KLuP2O7 (potassium lutetium diphosphate) in Fm-3m, no. 225 by ML-DFT (r2SCAN) => elastic constant (C11) 172 GPa
IrLaY in R-3m, no. 166 by ML-r2SCAN+rVV10 => elastic constant (C11) 86 GPa
Al4PdIrNi2 in R-3m, no. 166 by ML-DFT (r2SCAN) => elastic constant (C11) 314 GPa
Pu2ZnO5 in Cmcm, no. 63 by ML-DFT (r2SCAN) => elastic constant (C11) 221 GPa
Mg2S3Si in Cmmm, no. 65 by ML-DFT (r2SCAN) => elastic constant (C11) 144 GPa
GaCuNiLa in F-43m, no. 216 by ML-DFT (r2SCAN) => elastic constant (C11) 128 GPa
SnCrRa2O6 in P4/mmm, no. 123 by ML-r2SCAN+U => elastic constant (C11) 283 GPa
CoV7MnHo14B44 in C2/m, no. 12 by ML-DFT (r2SCAN) => elastic constant (C11) 460 GPa
VMn2Na2Se6 in C2/m, no. 12 by ML-r2SCAN+rVV10 => elastic constant (C11) 83 GPa
PdRhTi6 in Pm-3, no. 200 by ML-DFT (r2SCAN) => elastic constant (C11) 241 GPa
GaCo2GeN in P21/m, no. 11 by ML-DFT (r2SCAN) => elastic constant (C11) 249 GPa
MoCrInO6 in P-31c, no. 163 by ML-r2SCAN+U => elastic constant (C11) 332 GPa
WCuCd2O6 in P21/c, no. 14 by ML-r2SCAN+U => elastic constant (C11) 237 GPa
Be20H24F2Br8Ru in I4, no. 79 by ML-r2SCAN+rVV10 => elastic constant (C11) 43 GPa
Rh2Mg3Y4 in P2/m, no. 10 by ML-DFT (r2SCAN) => elastic constant (C11) 80 GPa
Ag4AlSc5 in P4/mmm, no. 123 by ML-DFT (r2SCAN) => elastic constant (C11) 109 GPa